Machine-learning estimates, not calculations

## iridium monosilicide (010) (Pnma)/titanium aluminum carbide 312 (0001) (P6₃/mmc) interface
ML-estimated r²SCAN+rVV10 results
work of separation: 5.18 J/m²

## copper(100) (Fm3̄m)/ErAuSn(110) (F4̄3m) interface
ML-estimated r²SCAN+rVV10 results
remark: this method failed a lab check: work of separation
work of separation: 2.55 J/m²